Neural-network predictions (not calculations).

ML-r2SCAN run on trigonal LaYAg2Zn2 [P-3m1] finished: ε″(633 nm) = 11
ML-r2SCAN run on rhombohedral Ag3Sc3HfS8 [R-3m] finished: ΔE to next CB = 0.0 eV